Surrogate-model predictions

ML-r²SCAN+rVV10 gives I4/mmm In(101)/P6/mmm YCo5(11-21) a W_sep of 2.8 J/m².
ML-r²SCAN+rVV10 predicts that R-3m Y2C(10-14)/P6/mmm SrAg5(10-10) has a W_sep of 1.9 J/m².
ML-r²SCAN+rVV10 gives P63/mmc Hf3Al3C5(0001) on Pnma TiSi(110) a W_sep of 2.4 J/m².
ML-r²SCAN+rVV10 predicts that Zn(0001) on Ta-ended TaB2(0001) (aluminium diboride structure) (remark: this method has passed no lab check, and failed one on pairs that react) has a W_sep of 3.4 J/m².